These calculated values have been blurred a little, so none is exact

approximate r2SCAN predicts that Si_Ti + V_Ti complex in TiN (Fm-3m) (rock-salt) (remark: The lowest form has the vacancy as far from the guest as the definition allows, so they may repel, and be kept together only by the definition) has an energy barrier for diffusion (excluding formation) (in all three dimensions) of 3.98 eV.